Estimated by a model fitted to DFT

We ran estimated r²SCAN+rVV10 on the tetragonal WSi2(101)/tetragonal InGaAs2(100) [zincblende (110)] interface (remark: this method failed a lab check: work of separation) and found that its work of separation per unit area is 1.5 J/m2.

When the hexagonal ZnO(10-10)/orthorhombic Rb2Se3(110) interface is calculated with estimated r²SCAN+rVV10, the work of separation per unit area is 0.5 J/m2.

We ran estimated r²SCAN+rVV10 on the B2 TbMg(100)/orthorhombic Ru5Si3(010) interface and found that its work of separation per unit area is 3.9 J/m2.

When P63/mmc Mo2GaC(10-10) on Cmcm LaRh(010) is calculated with estimated r²SCAN+rVV10, the work of separation per unit area is 1.8 J/m2.

When Fm-3m Co2MnSi(111) on Pm-3m TmTl(111) is calculated with estimated r²SCAN+rVV10, the work of separation per unit area is 3.3 J/m2.

When the cubic NdB6(111)/cubic AlAs(110) interface is calculated with estimated r²SCAN+rVV10 (remark: this method failed a lab check: work of separation), the work of separation per unit area is 0.9 J/m2.

When the cubic Ti2C(110)/rhombohedral B6P(10-11) interface is calculated with estimated r²SCAN+rVV10 (remark: this method failed a lab check: work of separation), the work of separation per unit area is 4.3 J/m2.

When the trigonal MgI2(0001)/hexagonal AlN(0001)A interface is calculated with estimated r²SCAN+rVV10, the work of separation per unit area is 0.3 J/m2.

When the hexagonal NbB2(10-11)/monoclinic BaBiO3(10-1) interface is calculated with estimated r²SCAN+rVV10 (remark: this method failed a lab check: work of separation), the work of separation per unit area is 2.8 J/m2.

We ran estimated r²SCAN+rVV10 on the cubic Sc3InN(111)/cubic HfRu(110) interface and found that its work of separation per unit area is 3.5 J/m2.

We ran estimated r²SCAN+rVV10 on the L12 NbRh3(100)/pyrite CoS2(100) interface and found that its work of separation per unit area is 3.4 J/m2.

When the monoclinic CoGe(001)/α-Ti3SiC2(0001) interface is calculated with estimated r²SCAN+rVV10, the work of separation per unit area is 4.2 J/m2.

When the β-W(111)/cubic CoAl(111) interface is calculated with estimated r²SCAN+rVV10, the work of separation per unit area is 6.9 J/m2.

When P-3m1 Ti2O(10-10) on Pm-3m CoGa(110) is calculated with estimated r²SCAN+rVV10, the work of separation per unit area is 4.2 J/m2.

We ran estimated r²SCAN+rVV10 on the hexagonal Ti2InN(0001)/orthorhombic BiF3(010) interface (remark: this method failed a lab check: work of separation) and found that its work of separation per unit area is 3.5 J/m2.

We ran estimated r²SCAN+rVV10 on the wurtz-stannite Cu2CdSiSe4(110)/monoclinic Ba3P14(010) interface and found that its work of separation per unit area is 0.6 J/m2.

We ran estimated r²SCAN+rVV10 on the cubic ZrB12(110)/hexagonal TaB2(10-11) interface and found that its work of separation per unit area is 3.1 J/m2.

When P4/mmm TiAlN2(001) [rock salt (100)] on I4/mcm Mo2B(211) is calculated with estimated r²SCAN+rVV10, the work of separation per unit area is 3.2 J/m2.

We ran estimated r²SCAN+rVV10 on the rutile RuO2(110)/NaCl-type ThGe(100) interface and found that its work of separation per unit area is 3.1 J/m2.

We ran estimated r²SCAN+rVV10 on the rock-salt InTe(111)/hexagonal Hf5Ge3(10-11) interface and found that its work of separation per unit area is 2.2 J/m2.

We ran estimated r²SCAN+rVV10 on the orthorhombic Y4C5(010)/A15 Cr3Si(111) interface and found that its work of separation per unit area is 4.6 J/m2.

We ran estimated r²SCAN+rVV10 on the cubic TiNiSn(110)/PbFCl-type NdOCl(001) interface and found that its work of separation per unit area is 0.6 J/m2.

We ran estimated r²SCAN+rVV10 on the A15 Cr3Si(111)/benitoite-type BaTiSi3O9(0001) interface (remark: this method failed a lab check: work of separation) and found that its work of separation per unit area is 1.9 J/m2.

We ran estimated r²SCAN+rVV10 on the orthorhombic OsP2(101)/cubic CaSe(100) interface and found that its work of separation per unit area is 0.8 J/m2.

We ran estimated r²SCAN+rVV10 on the tetragonal HfO2(001)/monoclinic ScTaO4(010) interface and found that its work of separation per unit area is 2.2 J/m2.

We ran estimated r²SCAN+rVV10 on the hexagonal NbN(10-11)/trigonal BaMg2As2(0001) interface (remark: this method failed a lab check: work of separation) and found that its work of separation per unit area is 2.2 J/m2.

When P63/mmc Ti2AlC(0001) on Fm-3m Yb(110) is calculated with estimated r²SCAN+rVV10, the work of separation per unit area is 2 J/m2.

When the fcc Cu(111)/cubic PbTe(110) interface is calculated with estimated r²SCAN+rVV10 (remark: this method failed a lab check: work of separation), the work of separation per unit area is 1.2 J/m2.

When La(111) bonded to Nb2C(01−12) is calculated with estimated r²SCAN+rVV10 (remark: this method has passed no lab check, and failed one on pairs that react), the interface separation energy is 2.7 J/m2.

When the tetragonal Ta2Ni(211)/fcc Cu(100) interface is calculated with estimated r²SCAN+rVV10, the work of separation per unit area is 4.2 J/m2.

We ran estimated r²SCAN+rVV10 on P2/c ScNbO4(110) on F-43m CdS(110) and found that its work of separation per unit area is 0.5 J/m2.

We ran estimated r²SCAN+rVV10 on the monoclinic TaAs2(10-1)/tetragonal Nb3B2(110) interface and found that its work of separation per unit area is 3.9 J/m2.